ML estimates for possibly hypothetical materials

Within ML-DFT-r2SCAN, tetragonal ordered Ti₀.₂Zr₀.₈O₂ (110) in P4̄2₁m, #113 is found to have an ionization potential (IP) of 7.08 eV.

tetragonal AcBi₂GdO₆ (111) in P4/mmm, #123 was studied in ML-DFT-r2SCAN, where its ionization potential (IP) equals 4.60 eV.

Within ML-DFT-r2SCAN, tetragonal GeInTh (001) in I4/mmm, #139 is found to have a vacuum work function of 3.67 eV.

Within ML-r2SCAN with HSE06's shift, melt-quenched amorphous silicon boron hafnium lanthanum oxynitride (B/(Si+B+Hf+La) = 0.23, Hf/(Si+B+Hf+La) = 0.14, La/(Si+B+Hf+La) = 0.12, N/(N+O) = 0.25) (remark: a learned potential made the glass; this method failed a lab check) is found to have a predicted Tauc optical gap of 4.92 eV.

triclinic CaV₃O₃(OH)₅·H₂O in P1̄, #2 was studied in ML-r2SCAN+rVV10, where its bulk modulus B equals 76 GPa.

triclinic Cd₃Mg₂O₁₃V₃ in P1̄, #2 was studied in ML-r2SCAN+U, where its formation energy from the elements equals -2.21 eV per atom.

Within an ML model of a dielectric-dependent hybrid with spin–orbit coupling, La0.5Y0.5Al0.5In0.5O3/SrTiO3 on Y0.5Bi0.5Al0.5Lu0.5O3(001) (remark: this method failed a lab check) is found to have a valence band offset ΔEv (positive if lower in SrTiO₃) of -0.44 eV.

Within ML-DFT-r2SCAN, trigonal CaO₈SnTa₂ in P3̄, #147 is found to have an effective mass of holes of 4.3 m₀.

Within ML-r2SCAN with HSE06 band edges, Al on Si's site in SrZnSi2Ag4Se8 in P1 (remark: further charges may be stable) is found to have an acceptor ionization energy (0/1-) of 0.05 eV.

Within ML-r2SCAN with HSE06's shift, melt-quenched amorphous La₀.₈₄Ta₀.₁₃Hf₀.₀₃O₁.₆₅ (remark: a learned potential made the glass; this method failed a lab check) is found to have a predicted Tauc optical gap of 4.99 eV.

Within ML-r2SCAN+rVV10, O3-potassium chromium disulfide (101̄1) is found to have an ionization potential (IP) of 3.56 eV.

Mg2Zr6C7 in Fm-3m was studied in ML-DFT-r2SCAN, where its shear modulus of elasticity equals 136 GPa.